| compound | method | valence band lineup (BN measured from LaInO3) [eV] |
|---|---|---|
| F-43m BN(110) on Pnma LaInO3(100) | ML-r²SCAN+rVV10 with HSE06 band edges | 1.23 |